# Machine-learning estimates for possibly hypothetical materials

Crystal  Symmetry  System  Theory  Remark  Result
amorphous As92Sc8 oxynitride with 23% N  -  -  an ML model of a learned potential  -  density 3.97 g cm⁻³
(101) PtHg2Bi surface  Cmce, #64  -  ML-r2SCAN  -  surface energy 0.44 J m⁻²
interface of In0.4375Ga0.5625As0.625P0.375 with InxGa1−xP (x = 0.375) on a (110) GaAs substrate  -  -  ML-HSE06 + SOC  this method failed a lab check  valence-band offset (In0.4375Ga0.5625As0.625P0.375 minus In0.375Ga0.625P) 0.43 eV
amorphous aluminum scandium hafnium silicon oxynitride (Sc/(Al+Sc+Hf+Si) = 0.25, Hf/(Al+Sc+Hf+Si) = 0.22, Si/(Al+Sc+Hf+Si) = 0.14, N/(N+O) = 0.6)  -  -  ML-r²SCAN with HSE06's shift  a learned potential made the glass; this method failed a lab check  predicted band gap energy by the Tauc method 3.75 eV
(110) Al2SbTe4 surface  P4/nnc, #126  -  ML-r²SCAN+rVV10  -  surface energy 0.29 J m⁻²
a-Zn0.65Sn0.21Ga0.11In0.03O1.28  -  -  ML-r2SCAN  a learned potential made the glass  static dielectric constant 13.7
KV6Se8  P1, #1  -  ML-HSE06  -  predicted electronic band gap 0.94 eV
Hf2Al2TeRh2  Pmn21  (110) surface  ML-r2SCAN  -  r2SCAN Ead(NH3) -1.24 eV
(10-11) ThRu2O6 surface  P-31m, #162  -  ML-r2SCAN  -  surface energy 1.22 J m⁻²
Au(100) [Fm-3m]/CaHCl(001) [P4/nmm] interface  -  -  ML-r²SCAN+rVV10 with HSE06 band edges  this method failed a lab check  electron injection barrier 2.38 eV
interface of SrxCa1−xTiO3 (x = 0.5) with CaxPb1−xSnO3 (x = 0.5) on a (001) PbSnO3 substrate  -  -  an ML model of a dielectric-dependent hybrid + SOC  this method failed a lab check  valence-band offset (Sr0.5Ca0.5TiO3 minus Ca0.5Pb0.5SnO3) -0.36 eV
bcc molybdenum  -  dilute-limit Ga incorporation  ML-r2SCAN  -  enthalpy of solution from the pure element -0.22 eV